Machine-learning estimates, not calculations

Q: What does estimated HSE06 give for a nearest-neighbor pair of a La_C substitution and an As_Si substitution in 4H-SiC (P63mc)?
A: The pair binding energy at total charge +1 is 0.86 eV.